# Values estimated by a neural network for possibly hypothetical materials

Q: What does ML-r²SCAN+U, of the electrons alone, at long wavelengths give for CdV₂O₆ (space group #12)?
A: The birefringence is 0.258.

Task: estimate the ML-HSE06, of the electrons alone, at long wavelengths result for Ni₆CoO₇ (space group #148).
Answer: birefringence 0.015

Q: What does ML-r²SCAN and r²SCAN+rVV10 give for Ag2BeSiSe4 (space group I-4)?
A: The birefringence is 0.080.

Q: What does ML-r²SCAN+U and HSE06 give for MgSiF₆ (space group #148)?
A: The birefringence is 0.000.

Q: What does ML-PBE0, of the electrons alone, at long wavelengths give for BaY₂TaTiCu₃O₁₀ (space group #2)?
A: The birefringence is 0.113.

Q: What does ML-DFT (r2SCAN) give for Fr₄P₂O₇ (space group #2)?
A: The birefringence is 0.020.

Task: estimate the ML-HSE06, of the electrons alone, at long wavelengths result for Zn₆NiO₇ (space group #148).
Answer: birefringence 0.004

Task: estimate the ML-r²SCAN and r²SCAN+rVV10 result for K₄CdP₂ (space group #166).
Answer: birefringence 0.396

Q: What does ML-DFT (r2SCAN) give for LiBaLaWO6 (space group R3)?
A: The birefringence is 0.048.

Task: estimate the ML-hybrid DFT (HSE06) result for Y3Ge3Au9S14 (space group I4/m).
Answer: birefringence 0.098

Q: What does ML-hybrid DFT (HSE06) give for BaPb2(As2O7)2 (space group C2/c)?
A: The birefringence is 0.049.

Q: What does ML-r²SCAN and r²SCAN+rVV10 give for AgBi5Se8 (space group F-43m)?
A: The birefringence is 0.000.